Surrogate-model predictions

crystal; space group; case; functional; result
bixbyite Y2O3; -; As substituting for Y complexed with Ca substituting for Y; ML-predicted hybrid DFT (HSE06); association energy (positive = bound) for neutral defects 2.22 eV
InGaZnO4 (indium gallium zinc oxide); P2/m; Ta substituting for Ga complexed with Ti substituting for In, modeled as an ordered alloy; estimated hybrid DFT (HSE06); association energy (positive = bound) for (Ta_{Ga}-Ti_{In})^{+3} from Ta_{Ga}^{+2} + Ti_{In}^{+1} -0.37 eV